Estimates for ideal, clean interfaces

F-43m ErAuSn (110) with an I4/mmm WSi2 (001) overlayer; surrogate r2SCAN+rVV10 (remark: this method failed a lab check: work of separation); separation work 2.7 J/m2
Au(001) on Sr-ended SrVO3(001) (cubic perovskite structure); surrogate r2SCAN+rVV10 (remark: this method has passed no lab check, and failed one on pairs that react); ideal work of separation (W_sep) 1.3 J/m2
Fm-3m ThSe(100) on P4/mbm Mo3B2(110); surrogate r2SCAN+rVV10; separation work 3 J/m2
Cmcm VB (010) with a Cmcm Zr3AlN (001) overlayer; surrogate r2SCAN+rVV10; separation work 4.1 J/m2
Ni (001) on C40-type VSi2 (0001); surrogate r2SCAN+rVV10 (remark: this method has passed no lab check, and failed one on pairs that react); ideal work of separation (W_sep) 4.9 J/m2
Pnma CaSnO3 (001) with an I4mm BaSrTi2O6 (100) [perovskite (110)] overlayer; surrogate r2SCAN+rVV10; separation work 2.8 J/m2
I4_1/amd TiO2 (112) with a F-43m AgI (110) overlayer; surrogate r2SCAN+rVV10; separation work 0.3 J/m2
Fm-3m Ni (111) with a P6_3/mmc Pm (0001) overlayer; surrogate r2SCAN+rVV10; separation work 3.6 J/m2
Fm-3m SrSe (100) with a Fm-3m VN (100) overlayer; surrogate r2SCAN+rVV10 (remark: this method failed a lab check: work of separation); separation work 0.6 J/m2
Fm-3m AgCl (100) with a Pm-3m TlBr (110) overlayer; surrogate r2SCAN+rVV10; separation work 0.5 J/m2
P4_2/mnm IrO2 (110) with a Pm-3m YbIn (110) overlayer; surrogate r2SCAN+rVV10; separation work 3.5 J/m2
Pm-3m PrMg (100) with a P6_3/mmc Ti (10-11) overlayer; surrogate r2SCAN+rVV10; separation work 2.6 J/m2